Machine-learning estimates for materials that may not exist (not first-principles results).

ML-DFT (r2SCAN) predicts that Ga4CuPt (#123) has an ε_2 at 1.5 eV excluding the intraband (Drude) term of 15.3.

ML-DFT (r2SCAN) gives Cd5IrY6 (#65) a R(450 nm) of 45.5 %.

ML-DFT (r2SCAN) gives Ga2Au3Pt3 (#12) an E_form (SOC) of -0.27 eV/atom.

ML-r2SCAN+rVV10 predicts that a Ni(111) coating on Si-terminated La2SiO5(010) (remark: this method failed a lab check) has a work of adhesion (lesser of the work of separation and twice the metal surface energy) of 1.10 J m⁻².